Task: estimate the ML-r2SCAN result for monoclinic Ca$_{4}$ZrN$_{4}$ (No. 15).
Answer: effective mass of a hole (m*$_{h}$) 2.9 m₀

Task: estimate the ML-r2SCAN+rVV10 result for tetragonal Mg$_{4}$CrO$_{4}$N (No. 139).
Answer: effective mass of a hole (m*$_{h}$) 2.0 m₀

Task: estimate the ML-r2SCAN+rVV10 result for monoclinic Na$_{4}$BaSi$_{2}$Se$_{6}$ (No. 5).
Answer: effective mass of a hole (m*$_{h}$) 2.3 m₀

Task: estimate the ML-r2SCAN+rVV10 result for Ba5V5O14 (Cm).
Answer: effective mass of a hole (m*$_{h}$) 5 m₀

Task: estimate the ML-r2SCAN result for Cs2SeO2F4 (C2/m).
Answer: effective mass of a hole (m*$_{h}$) 11 m₀

Task: estimate the ML-r2SCAN result for tetragonal Rb$_{4}$AlO$_{5}$ (No. 79).
Answer: effective mass of a hole (m*$_{h}$) 11 m₀

Q: What does ML-r2SCAN give for cubic Hf$_{15}$ZrO$_{32}$ (No. 229)?
A: The effective mass of a hole (m*$_{h}$) is 1.7 m₀.

Task: estimate the ML-r2SCAN+U result for tetragonal Li$_{2}$CaUF$_{8}$ (No. 82).
Answer: effective mass of a hole (m*$_{h}$) 47 m₀

Task: estimate the ML-r2SCAN result for RbK2AlO3 (C2/m, No. 12).
Answer: effective mass of a hole (m*$_{h}$) 10 m₀

Q: What does ML-r2SCAN give for trigonal AgZnInF$_{6}$ (No. 163)?
A: The effective mass of a hole (m*$_{h}$) is 7 m₀.

Task: estimate the ML-HSE06 + SOC result for Rb3GaS3 (C2/m).
Answer: effective mass of a hole (m*$_{h}$) 7 m₀

Task: estimate the ML-r2SCAN+rVV10 result for HgSnSe2 (P21/c).
Answer: effective mass of a hole (m*$_{h}$) 0.6 m₀

Task: estimate the ML-r2SCAN+U result for monoclinic ZnNiCr$_{4}$O$_{8}$ (No. 8).
Answer: effective mass of a hole (m*$_{h}$) 7 m₀

Task: estimate the ML-r2SCAN result for triclinic As$_{2}$O(SO$_{4}$)$_{2}$ (No. 2).
Answer: effective mass of a hole (m*$_{h}$) 4 m₀

Task: estimate the ML-r2SCAN+rVV10 result for tetragonal Ra$_{2}$Ac$_{4}$Mg$_{2}$Br$_{5}$N$_{5}$ (No. 139).
Answer: effective mass of a hole (m*$_{h}$) 1.3 m₀

Task: estimate the ML-r2SCAN result for Ra2TaN3 (Cmc21).
Answer: effective mass of a hole (m*$_{h}$) 2.4 m₀

Q: What does ML-r2SCAN+rVV10 give for orthorhombic Sc$_{5}$O$_{7}$Br (No. 64)?
A: The effective mass of a hole (m*$_{h}$) is 2.8 m₀.

Task: estimate the ML-r2SCAN+rVV10 result for BaBeSnS4 (Ama2).
Answer: effective mass of a hole (m*$_{h}$) 1.3 m₀

Q: What does ML-r2SCAN+rVV10 give for Gd4OsCl4 (C2/c)?
A: The effective mass of a hole (m*$_{h}$) is 2.2 m₀.

Q: What does ML-r2SCAN+rVV10 give for orthorhombic In$_{2}$Ge$_{3}$Te$_{6}$S$_{8}$ (No. 36)?
A: The effective mass of a hole (m*$_{h}$) is 1.0 m₀.

Task: estimate the ML-r2SCAN result for orthorhombic Gd$_{2}$W$_{2}$O$_{9}$ (No. 60).
Answer: effective mass of a hole (m*$_{h}$) 5 m₀

Q: What does ML-r2SCAN+U give for Mn13Co4H3O34 (Pm)?
A: The effective mass of a hole (m*$_{h}$) is 7 m₀.

Q: What does ML-r2SCAN+rVV10 give for monoclinic Ca(XeF$_{2}$)(BF$_{4}$)$_{2}$ (No. 14)?
A: The effective mass of a hole (m*$_{h}$) is 19 m₀.

Task: estimate the ML-r2SCAN+rVV10 result for trigonal Cs$_{3}$RbNi$_{2}$H$_{6}$ (No. 164).
Answer: effective mass of a hole (m*$_{h}$) 7 m₀